Machine-learning estimates, not calculations

Task: estimate the ML-predicted HSE06 hybrid DFT result for F on O's site next to P on O's site in monoclinic HfO2 in P21/c.
Answer: complex binding energy for (F_O–P_O) (q = -2) from F_O (q = -1) + P_O (q = -1) (positive = bound) 0.52 eV